Estimates from a network trained on simulations.

[ML-r²SCAN] LaPr7PbO13 (I212121): electronic part of the relative permittivity (εel) = 4.34